Machine-learning estimates, not calculations

An oxygen-on-nitrogen substitution neighboring a manganese-on-aluminum substitution in wurtzite AlN was studied in estimated HSE06, where its complex binding energy for Fermi level in the middle of the gap (positive if bound) equals 1.11 eV.

Within ML-estimated HSE06, the beryllium interstitial neighboring a carbon-on-silicon substitution in β-Si3N4 is found to have a complex binding energy for (C_{Si}–Be_{i})⁰ from C_{Si}⁰ + Be_{i}⁰ (positive if bound) of 3.46 eV.